A fitted model's guesses for known or invented materials (not first-principles results):

monoclinic C6H5N2O6Rb [P21/c] by ML-r2SCAN+rVV10 -> bulk modulus B 20 GPa
Li3GdP2 [P-3m1] by ML-r²SCAN -> bulk modulus B 62 GPa
cubic PtRh7 [Fm-3m] by ML-r²SCAN -> bulk modulus B 282 GPa
tetragonal GaHf5B6 [P42/mnm] by ML-r²SCAN -> bulk modulus B 197 GPa